# A fitted model's guesses

| Crystal | Symmetry | System | Method | Remark | Result |
|---|---|---|---|---|---|
| triclinic Sn6Sr4Na10O15(010) | #2 | from the bulk band edges | ML-r²SCAN | - | ionization energy 3.51 eV |
| Na3Sb(0001) on a BaTe(100) substrate | - | - | ML-r²SCAN+rVV10 | this method failed a lab check | work of separation 0.46 J/m² |
| indium-antimony-tellurium-sulfur glass (15 at.% In, 32 at.% Sb, 46 at.% Te and 7 at.% S) | - | - | ML-r²SCAN+rVV10 | a learned potential made the glass | density 5.75 g/cm³ |
| AgInS2 | P-4m2 | Ag vacancy | ML-r²SCAN+rVV10 with HSE06 band edges | further charges may be stable | transition level above valence band (+1/0) 0.01 eV |
| amorphous Sn81Zn8Si6In5 oxide | - | - | ML-r²SCAN | a learned potential made the glass | static dielectric constant 14.2 |
| bilayer CrOI | - | - | ML-r²SCAN+rVV10 | this method failed a lab check | work of separation 0.265 J/m² |
| monoclinic ZnAg2SiSe3S | #8 | - | ML-r²SCAN | - | shear modulus 18.0 GPa |
| SrCaSn(001) grown on Si3Ge(210) [diamond structure (310)], lattice match 2 | - | - | ML-r²SCAN+rVV10 with HSE06 band edges | - | valence offset (film less substrate) 0.25 eV |
| hexagonal Zr5GeSb3(0001) | #193 | - | ML-r²SCAN | - | adsorption energy of NH3 by r2SCAN -1.38 eV |
| orthorhombic Mn3NaAsSe5 | #40 | - | ML-r²SCAN | - | bulk modulus 35.3 GPa |
| monoclinic AgCaBaF7 | #14 | - | ML-r²SCAN+D4 | - | energy of formation -3.01 eV/atom |
| orthorhombic ZnNi2Sr(100) | #51 | - | ML-RPBE | - | adsorption energy of S by RPBE -2.46 eV |
| LiBr(100) on a Pb2O3(100) substrate | - | - | ML-r²SCAN+rVV10 | this method failed a lab check | work of separation 0.43 J/m² |
| BaGa2As2 | P2/m | neutral Ba vacancy, Ba-rich | ML-r²SCAN | - | defect formation energy 3.32 eV |
| tetragonal Ag2NaTe2(105) | #139 | - | ML-r²SCAN+rVV10 | - | work function 4.85 eV |
| Ca3Al2Te6 | C2/m | - | ML-HSE | - | predicted band gap 1.94 eV |